Output of a DFT surrogate (not first-principles results):

ML-r²SCAN predicts that Ti3Ir2Ge3 in #189 has a bulk elastic modulus of 173 GPa.
ML-r2SCAN+rVV10 gives CsSrPSe4 in P4/m an E_form of -1.20 eV/atom.
ML-r²SCAN predicts that Rh5ZnGa4 in #123 has a shear elastic modulus of 89 GPa.
ML-HSE predicts that Sr3NbAl2Sn3Pt2 in #62 has a predicted energy gap of 0.00 eV.
ML-r²SCAN predicts that amorphous Zn47Se45Sn8 (remark: a learned potential made the glass) has a DC dielectric constant of 15.5.
ML-r²SCAN predicts that strontium dissolved at low concentration in fcc Cu has a ΔH_sol (elemental solute reference) of 2.96 eV.
ML-HSE06 with spin–orbit coupling gives the In0.625Al0.0625Ga0.3125As–In0.5Ga0.5As0.5625P0.4375 heterointerface, coherently strained to (001)-oriented InP (remark: this method failed a lab check) a VBM of In0.625Al0.0625Ga0.3125As relative to In0.5Ga0.5As0.5625P0.4375 of 0.10 eV.
an ML model of a dielectric-dependent hybrid with spin–orbit coupling gives the SrHfO3–SrTi0.75Zr0.25O3 heterointerface, coherently strained to (001)-oriented BaZr0.5Ti0.5O3 (remark: this method failed a lab check) a VBM of SrHfO3 relative to SrZr0.25Ti0.75O3 of -0.67 eV.
ML-r2SCAN+rVV10 with HSE06 band edges gives Fm-3m Au(100) on P63mc AlN(11-20) (remark: this method failed a lab check) an Ec − EF at the interface of 3.16 eV.
ML-r2SCAN+rVV10 with HSE06 band edges predicts that Re(0001)/B2O3(01−11) (trigonal boria structure) has an Ec − EF at the interface of 3.37 eV.
ML-HSE gives PbCd6O8 in #225 an E_form of -1.02 eV/atom.
ML-DFT-LDA gives a (30-31)-oriented surface of MgPt5 in #191 an E_surf of 1.91 J m-2.